Q: What does ML-HSE06 with spin–orbit coupling give for ZnO/Al0.1875Ga0.8125N on GaN(0001)?
A: The predicted first layer's gap is 2.48 eV.

Task: estimate the ML-HSE06 with spin–orbit coupling result for the interface of In0.8125Ga0.1875As with In0.8125Al0.1875As0.75P0.25 on AlSb(110).
Answer: predicted first layer's gap 0.169 eV

Q: What does ML-HSE06 with spin–orbit coupling give for the interface of ZnS0.3125Se0.1875Te0.5 with In0.375Ga0.625P on GaAs(001)?
A: The predicted first layer's gap is 1.98 eV.

Task: estimate the ML-HSE06 with spin–orbit coupling result for the interface of InAs with Al0.5Ga0.5As0.25Sb0.75 on GaSb(001).
Answer: predicted first layer's gap 0.257 eV

Q: What does ML-HSE06 with spin–orbit coupling give for the interface of In0.5625Ga0.4375As0.75Sb0.25 with In0.75Al0.25As on GaSb(001)?
A: The predicted first layer's gap is 0.185 eV.

Q: What does ML-HSE06 with spin–orbit coupling give for the interface of In0.8125Ga0.1875As with GaP on InP(110)?
A: The predicted first layer's gap is 0.447 eV.

Task: estimate the ML-HSE06 with spin–orbit coupling result for the interface of GaP with Zn0.75Mg0.25S0.25Se0.75 on GaP0.5625Sb0.4375(001).
Answer: predicted first layer's gap 1.28 eV

Task: estimate the ML-HSE06 with spin–orbit coupling result for Si0.09375Ge0.90625/Hg0.0625Zn0.75Cd0.1875S0.25Se0.75 on GaAs(001).
Answer: predicted first layer's gap 0.79 eV

Task: estimate the ML-HSE06 with spin–orbit coupling result for the interface of In0.125Ga0.875As with AlAs0.5625P0.4375 on GaAs(001).
Answer: predicted first layer's gap 1.09 eV

Q: What does ML-HSE06 with spin–orbit coupling give for the interface of In0.625Ga0.375As0.4375P0.5625 with In0.25Al0.75As0.75Sb0.25 on InP(001)?
A: The predicted first layer's gap is 1.02 eV.

Task: estimate the ML-HSE06 with spin–orbit coupling result for the interface of In0.5625Al0.4375As0.75Sb0.25 with Al0.3125Ga0.6875Sb on In0.25Al0.75Sb(001).
Answer: predicted first layer's gap 0.473 eV

Task: estimate the ML-HSE06 with spin–orbit coupling result for the interface of GaAs0.6875Sb0.3125 with In0.25Al0.75As on InP(001).
Answer: predicted first layer's gap 0.61 eV

Task: estimate the ML-HSE06 with spin–orbit coupling result for the interface of CdSe with Al0.6875Ga0.3125P0.125Sb0.875 on GaSb(001).
Answer: predicted first layer's gap 1.32 eV

Q: What does ML-HSE06 with spin–orbit coupling give for the interface of In0.375Al0.625Sb with In0.25Al0.75As0.625Sb0.375 on InAs0.75P0.25(110)?
A: The predicted first layer's gap is 0.82 eV.

Task: estimate the ML-HSE06 with spin–orbit coupling result for the interface of Hg0.0625Cd0.9375S with In0.9375Al0.0625As on InP(001).
Answer: predicted first layer's gap 1.95 eV

Task: estimate the ML-HSE06 with spin–orbit coupling result for the interface of AlAs0.4375Sb0.5625 with Cd0.5Mg0.5S0.5Se0.5 on InAs(110).
Answer: predicted first layer's gap 1.47 eV

Q: What does ML-HSE06 with spin–orbit coupling give for CdSe/Hg0.25Zn0.25Cd0.5Te on Zn0.375Cd0.625Te(001)?
A: The predicted first layer's gap is 1.17 eV.

Q: What does ML-HSE06 with spin–orbit coupling give for Hg0.5Zn0.5S/Hg0.3125Zn0.4375Cd0.125Mg0.125Te on Zn0.75Cd0.25Te(001)?
A: The predicted first layer's gap is 0.63 eV.

Task: estimate the ML-HSE06 with spin–orbit coupling result for the interface of In0.625Ga0.375As with CdSe on In0.375Al0.625As(001).
Answer: predicted first layer's gap 0.56 eV

Q: What does ML-HSE06 with spin–orbit coupling give for the interface of In0.5Al0.25Ga0.25As with In0.9375Ga0.0625As on InP(001)?
A: The predicted first layer's gap is 1.01 eV.

Q: What does ML-HSE06 with spin–orbit coupling give for the interface of In0.125Ga0.875As0.1875P0.8125 with In0.1875Al0.6875Ga0.125P on AlP(110)?
A: The predicted first layer's gap is 1.83 eV.

Q: What does ML-HSE06 with spin–orbit coupling give for the interface of MgTe with Hg0.375Cd0.3125Mg0.3125Te on CdTe(001)?
A: The predicted first layer's gap is 2.95 eV.

Task: estimate the ML-HSE06 with spin–orbit coupling result for the interface of Ge with GaAs0.75Sb0.25 on InAs(001).
Answer: predicted first layer's gap 0.119 eV

Task: estimate the ML-HSE06 with spin–orbit coupling result for the interface of In0.3125Ga0.6875Sb with In0.25Al0.625Ga0.125Sb on GaSb(110).
Answer: predicted first layer's gap 0.383 eV